Output of a DFT surrogate (not simulated directly)

Cu2MgZrO4 in Pnnm; ML-r2SCAN+U; bulk modulus B 128 GPa
Mn5FeIr3 in Cmcm; ML-r2SCAN; bulk modulus B 166 GPa